Approximate values from a learned model for known or invented materials (not calculations):

Calculations on PdSn7Ag3Cu6 (space group Cmcm) with ML-r²SCAN yield a localized surface plasmon resonance quality factor −ε_1/ε_2 at 633 nm of 1.0.
Calculations on Ag2Cu12GaMg3Li2 (space group P2_12_12_1) with ML-r²SCAN yield a localized surface plasmon resonance quality factor −ε_1/ε_2 at 633 nm of 2.1.
With ML-r²SCAN, we obtain for Co7Ti2CaSr (space group Pm) a localized surface plasmon resonance quality factor −ε_1/ε_2 at 633 nm of 0.1.
With ML-r²SCAN, we obtain for Pt5Y3Sb (space group Imma) a localized surface plasmon resonance quality factor −ε_1/ε_2 at 633 nm of 0.1.